Q: What does ML-r²SCAN+rVV10 give for Sn3Cu2SbAs2P3 in C2 (calculated at 300 K)?
A: The lattice thermal conductivity in 100 nm grains is 4.00 W/(m K).

Q: What does ML-DFT-r2SCAN give for CrNaP2S6 in P2_1/c (calculated at 300 K)?
A: The lattice thermal conductivity in 100 nm grains is 0.99 W/(m K).

Q: What does ML-r²SCAN+rVV10 give for ZnAsS3 in P2_1/c (calculated at 300 K)?
A: The lattice thermal conductivity in 100 nm grains is 0.98 W/(m K).

Q: What does ML-DFT-r2SCAN give for SrMg2P2O8 in P-1 (calculated at 300 K)?
A: The lattice thermal conductivity in 100 nm grains is 1.88 W/(m K).

Q: What does ML-r²SCAN+U give for CuPdCa14O16 in P4/mmm (calculated at 300 K)?
A: The lattice thermal conductivity in 100 nm grains is 5.0 W/(m K).

Q: What does ML-DFT-r2SCAN give for CdSiAs2P2S6O7 in C2/c (calculated at 300 K)?
A: The lattice thermal conductivity in 100 nm grains is 0.58 W/(m K).

Task: estimate the ML-r²SCAN+U result for CoBaLiF6 in P2_1/c (calculated at 300 K).
Answer: lattice thermal conductivity in 100 nm grains 1.16 W/(m K)

Task: estimate the ML-DFT-r2SCAN result for chalcopyrite SnBeN2 (calculated at 300 K).
Answer: lattice thermal conductivity in 100 nm grains 11.8 W/(m K)

Q: What does ML-DFT-r2SCAN give for Li4Be3(VO4)3Br in P-43n (at 300 K)?
A: The lattice thermal conductivity in 100 nm grains is 3.81 W/(m K).

Task: estimate the ML-DFT-r2SCAN result for Nb2SnO7 in C2/m (calculated at 300 K).
Answer: lattice thermal conductivity in 100 nm grains 5.3 W/(m K)

Task: estimate the ML-r²SCAN+U result for MnMgTl2F6 in Fm-3m (calculated at 300 K).
Answer: lattice thermal conductivity in 100 nm grains 1.19 W/(m K)

Q: What does ML-DFT-r2SCAN give for WCu2O4 in P-1 (calculated at 300 K)?
A: The lattice thermal conductivity in 100 nm grains is 1.03 W/(m K).

Task: estimate the ML-DFT-r2SCAN result for K8MgCo3O9 in C2 (at 300 K).
Answer: lattice thermal conductivity in 100 nm grains 1.03 W/(m K)

Task: estimate the ML-r²SCAN+U result for Sr3MnW3O12 in C2/m (at 300 K).
Answer: lattice thermal conductivity in 100 nm grains 2.57 W/(m K)

Task: estimate the ML-DFT-r2SCAN result for MnLi4Sr4Si2O14 in P2_1 (calculated at 300 K).
Answer: lattice thermal conductivity in 100 nm grains 1.45 W/(m K)

Task: estimate the ML-r²SCAN+rVV10 result for CuScTe2 in C2/m (at 300 K).
Answer: lattice thermal conductivity in 100 nm grains 1.71 W/(m K)

Task: estimate the ML-DFT-r2SCAN result for TaAlCaSrO6 in R3 (calculated at 300 K).
Answer: lattice thermal conductivity in 100 nm grains 3.29 W/(m K)

Task: estimate the ML-DFT-r2SCAN result for ZnBeSi2As4 in I-4 (calculated at 300 K).
Answer: lattice thermal conductivity in 100 nm grains 12.0 W/(m K)

Task: estimate the ML-DFT-r2SCAN result for Ni2BeGeS4 in I-42m (at 300 K).
Answer: lattice thermal conductivity in 100 nm grains 5.2 W/(m K)

Task: estimate the ML-r²SCAN+U result for Mn2SiO4 in Pnma (at 300 K).
Answer: lattice thermal conductivity in 100 nm grains 3.07 W/(m K)

Task: estimate the ML-r²SCAN+rVV10 result for C30H44S4 in P-1 (at 300 K).
Answer: lattice thermal conductivity in 100 nm grains 1.40 W/(m K)

Q: What does ML-r²SCAN+rVV10 give for ThHTeF in R3m (calculated at 300 K)?
A: The lattice thermal conductivity in 100 nm grains is 4.9 W/(m K).

Task: estimate the ML-r²SCAN+U result for VMnSb2O8 in Cmmm (calculated at 300 K).
Answer: lattice thermal conductivity in 100 nm grains 13.1 W/(m K)

Q: What does ML-r²SCAN+rVV10 give for SeO3 in C2/m (calculated at 300 K)?
A: The lattice thermal conductivity in 100 nm grains is 8.2 W/(m K).